Machine-learning estimates, not calculations

formula  theory  remark  W_sep [J/m2]
R-3m Sr3V2O8(0001) on Fm-3m BaO(100)  ML-estimated r2SCAN+rVV10  -  0.67
H-phase Ti₂AlN(101̄0)/hexagonal Ti(101̄0)  ML-estimated r2SCAN+rVV10  -  3.07
orthorhombic CrB(010)/monoclinic Ir₄Si₅(001)  ML-estimated r2SCAN+rVV10  -  4.66
R-3c Zr3O(10-11) on Pm-3m SrMg(100)  ML-estimated r2SCAN+rVV10  -  2
Au(111) on WC-ended W2C(110) (ζ-Fe2N structure)  ML-estimated r2SCAN+rVV10  this method has passed no lab check, and failed one on pairs that react  2.79
Pnma Cr3C(011) on P63/mmc Ru(10-11)  ML-estimated r2SCAN+rVV10  -  5.8
tetragonal Na₂HgO₂(001)/rhombohedral NaNO₃(101̄1)  ML-estimated r2SCAN+rVV10  -  0.29
orthorhombic Cu₃Sn(001)/matlockite-type PbBrF(001)  ML-estimated r2SCAN+rVV10  this method failed a lab check: work of separation  0.26
face-centered cubic Pt(111)/rhombohedral ZnSnF₆(011̄2)  ML-estimated r2SCAN+rVV10  this method failed a lab check: work of separation  0.51
Pna21 ZnCl2(100) on 6H SiC(10-10)  ML-estimated r2SCAN+rVV10  -  1.46
face-centered cubic Au(110)/hexagonal ZrB₂(101̄1)  ML-estimated r2SCAN+rVV10  -  2.89
hexagonal close-packed Os(0001)/cubic InSb(111)A  ML-estimated r2SCAN+rVV10  this method failed a lab check: work of separation  2.39
orthorhombic Ta₅B₆(010)/cubic MgPd(111)  ML-estimated r2SCAN+rVV10  -  3.78
orthorhombic BaAg₂(112)/tetragonal V₃B₂(100)  ML-estimated r2SCAN+rVV10  -  2.39
P63/mmc Ti2InN(0001) on C2/c GdNbO4(110)  ML-estimated r2SCAN+rVV10  this method failed a lab check: work of separation  2.23
orthorhombic RuB₂(100)/orthorhombic InI(001)  ML-estimated r2SCAN+rVV10  this method failed a lab check: work of separation  0.96